Predictions of a model fitted to DFT for possibly hypothetical materials (not simulated directly).

formula, symmetry, case, functional, remark, result
Ba3Bi2Se2S4, R-3m, -, ML-r2SCAN+rVV10, -, hole mass 1.06 m_e
Hf6NbSc5, C2, -, ML-r²SCAN, -, plasma frequency 2.36 eV
Cu host with Mn solute at T = 800 K, -, -, ML-r²SCAN, -, free energy of segregation to grain boundaries -0.23 eV
K4Mn2I9Cl3, P-1, -, ML-r2SCAN+U, -, bulk modulus 12.4 GPa
amorphous Si0.83Sc0.17OxNy (N/(N+O) = 0.19), -, -, an ML model of a learned potential, -, density 2.59 g/cm³
PdCu3 on GaAs(001), -, -, ML-r2SCAN with HSE06 band edges, this method failed a lab check, electron barrier 0.69 eV
TiZnSb, P42/mmc, -, ML-r²SCAN, -, shear modulus 57 GPa
Ba3NaTe2WS4O6, P-1, -, ML-r2SCAN+U, without LO-TO splitting, highest zone-center phonon frequency 900 cm⁻¹
Ag2Au3Cu4Mg, P42/mcm, -, ML-r²SCAN, -, plasma frequency 7.32 eV
TaRu(110)/cubic La2O3(110), -, -, ML-r2SCAN+rVV10, this method failed a lab check, work of separation 1.99 J/m²
GaAs/Al0.4375In0.5625P on GaAs0.8125Sb0.1875(001), -, -, ML-HSE06 + SOC, this method failed a lab check, hole barrier from the first layer into the second 0.73 eV
MgOF, Imma, -, ML-HSE06, -, predicted band gap 5.64 eV
BaOs2, P63/mmc, (21-30)-oriented surface, ML-r²SCAN, -, work function 2.37 eV
Dy2ZrS5, Pnma, "(110)-oriented surface, from the bulk band edges", ML-HSE06, 4f levels left out, ionization potential 6.08 eV
Pr4NO3Cl3, P63mc, "(10-10)-oriented surface, from the bulk band edges", ML-r²SCAN, 4f levels left out, ionization potential 5.29 eV
amorphous Al0.5La0.42Ti0.08O1.54, -, -, ML-r2SCAN with HSE06's shift, a learned potential made the glass; this method failed a lab check, predicted Tauc gap 4.82 eV